| formula | functional | remark | Young's modulus [GPa] |
|---|---|---|---|
| amorphous W75N20Au5 | ML-r2SCAN | a learned potential made the glass; the modulus is about 15% above a fully relaxed glass's | 220 |
| amorphous Ag4Se96 | ML-r2SCAN+rVV10 | a learned potential made the glass | 13.8 |
| amorphous 76SiO2–11.7La2O3–6.7ZrO2–5.6TiO2 (mol%) | ML-r2SCAN+rVV10 | a learned potential made the glass | 70 |
| amorphous Al86Si10Ba4 oxide | ML-r2SCAN+rVV10 | a learned potential made the glass | 136 |
| amorphous Hf0.81Zr0.15Al0.04O1.074N0.604 | ML-r2SCAN+rVV10 | a learned potential made the glass | 162 |
| amorphous 29.6Al2O3–20Nb2O5–40HfO2–10.4Sc2O3 (mol%) | ML-r2SCAN+rVV10 | a learned potential made the glass | 129 |
| amorphous 61.4SnO2–24.2In2O3–6.5Al2O3–7.8SiO2 (mol%) | ML-r2SCAN+rVV10 | a learned potential made the glass | 118 |
| amorphous In26Ge19Se55 | ML-r2SCAN+rVV10 | a learned potential made the glass | 31.7 |
| amorphous Ti41H49N10 (density 1.806 g/cm³) | ML-r2SCAN+rVV10 | a learned potential made the glass | 120 |
| amorphous 31.6In2O3–44.7WO3–23.7GeO2 (mol%) | ML-r2SCAN+rVV10 | a learned potential made the glass | 67 |
| amorphous Si0.92Al0.08O1.149N0.541 | ML-r2SCAN+rVV10 | a learned potential made the glass | 126 |
| amorphous Y0.85Si0.15O1.308N0.178 | ML-r2SCAN+rVV10 | a learned potential made the glass | 108 |